Estimated by a model fitted to DFT

- potassium tantalate (100) with a platinum(100) overlayer: ML-r2SCAN+rVV10 (remark: this method failed a lab check: work of separation) interfacial work of separation 0.65 J m⁻²
- Y3TaO7(010) with a barium hexafluorostannate (10-10) overlayer: ML-r2SCAN+rVV10 interfacial work of separation 1.21 J m⁻²
- Cs2Se3(010) with a tetragonal barium titanate (100) overlayer: ML-r2SCAN+rVV10 interfacial work of separation 0.64 J m⁻²
- hafnium diselenide (0001) with a vanadium(100) overlayer: ML-r2SCAN+rVV10 (remark: this method failed a lab check: work of separation) interfacial work of separation 1.44 J m⁻²
- Sb2Te(0001) with a HfIr3(111) overlayer: ML-r2SCAN+rVV10 interfacial work of separation 2.13 J m⁻²
- Co2AlSi2(0001) with a lithium(110) overlayer: ML-r2SCAN+rVV10 interfacial work of separation 2.56 J m⁻²
- bismuth(0001) with a copper diselenide (001) overlayer: ML-r2SCAN+rVV10 interfacial work of separation 0.48 J m⁻²
- chromium monoboride (021) with a TmAu(110) overlayer: ML-r2SCAN+rVV10 interfacial work of separation 3.62 J m⁻²
- MgMoN2(10-12) with a zinc gallate (100) overlayer: ML-r2SCAN+rVV10 interfacial work of separation 2.23 J m⁻²
- Ba2ZnBi2(010) with a LuIr2(100) overlayer: ML-r2SCAN+rVV10 (remark: this method failed a lab check: work of separation) interfacial work of separation 2.02 J m⁻²
- TbHg(110) with a tantalum carbide (100) overlayer: ML-r2SCAN+rVV10 interfacial work of separation 2.16 J m⁻²
- P21 HfZrO4(001) [ferroelectric hafnia (100)] on P63mc ZnO(10-10): ML-r2SCAN+rVV10 interfacial work of separation 1.81 J m⁻²
- silver thiophosphate (010) with a ruthenium dioxide (110) overlayer: ML-r2SCAN+rVV10 (remark: this method failed a lab check: work of separation) interfacial work of separation 0.93 J m⁻²
- magnesium hydride (100) with a copper germanium telluride (010) overlayer: ML-r2SCAN+rVV10 (remark: this method failed a lab check: work of separation) interfacial work of separation 0.62 J m⁻²
- beryllium(0001) on top of titanium disilicide (010) (C54 type): ML-r2SCAN+rVV10 (remark: this method has passed no lab check, and failed one on pairs that react) interfacial work of separation 2.55 J m⁻²
- Y3TaO7(110) with a xenon(111) overlayer: ML-r2SCAN+rVV10 interfacial work of separation 0.24 J m⁻²
- ferroelectric orthorhombic hafnium oxide (100) with a LuPd(110) overlayer: ML-r2SCAN+rVV10 (remark: this method failed a lab check: work of separation) interfacial work of separation 1.84 J m⁻²
- tantalum monoboride (010) with a chromium aluminum carbide (0001) overlayer: ML-r2SCAN+rVV10 interfacial work of separation 6.1 J m⁻²
- barium metaplumbate (100) with a KSmS2(10-14) overlayer: ML-r2SCAN+rVV10 interfacial work of separation 1.03 J m⁻²
- tantalum hemicarbide (0001) with a PtCoO2(0001) overlayer: ML-r2SCAN+rVV10 interfacial work of separation 7.47 J m⁻²
- titanium disilicide (001) [Cmcm] with a terbium(10-11) overlayer: ML-r2SCAN+rVV10 interfacial work of separation 3.24 J m⁻²
- Pnma BaCO3(101) on I4/mmm BaO2(001): ML-r2SCAN+rVV10 interfacial work of separation 0.42 J m⁻²
- Pnma Cr3C(011) on P-3m1 Ti2O(0001): ML-r2SCAN+rVV10 interfacial work of separation 5.46 J m⁻²
- tantalum disulfide (0001) with a ThRh3(100) overlayer: ML-r2SCAN+rVV10 interfacial work of separation 2.58 J m⁻²
- K2PtS2(011) with a zirconium pentatelluride (010) overlayer: ML-r2SCAN+rVV10 (remark: this method failed a lab check: work of separation) interfacial work of separation 0.28 J m⁻²
- P6222 NbGe2(10-11) on P6/mmm BaAg5(11-21): ML-r2SCAN+rVV10 interfacial work of separation 1.86 J m⁻²
- Pbcn Rh2O3(100) on Pmc21 AlGaN2(100) [wurtzite (11-20)]: ML-r2SCAN+rVV10 interfacial work of separation 3.81 J m⁻²
- Sr(001) on ZnGa2O4(001) (spinel structure): ML-r2SCAN+rVV10 (remark: this method failed a lab check: a work of adhesion's change between two substrates) interfacial work of separation 1.69 J m⁻²
- tantalum diantimonide (10-1) with a CuMnAs(100) overlayer: ML-r2SCAN+rVV10 interfacial work of separation 1.51 J m⁻²
- Pbcm CaNb2O4(010) on Pnna BiNbO4(100): ML-r2SCAN+rVV10 interfacial work of separation 1.71 J m⁻²
- InGaP2(112) [zincblende (110)] with a lanthanum scandate (100) overlayer: ML-r2SCAN+rVV10 interfacial work of separation 1.37 J m⁻²
- Sn(100) on Ni2Si(101) (Co2Si structure): ML-r2SCAN+rVV10 (remark: this method has passed no lab check, and failed one on pairs that react) interfacial work of separation 2.04 J m⁻²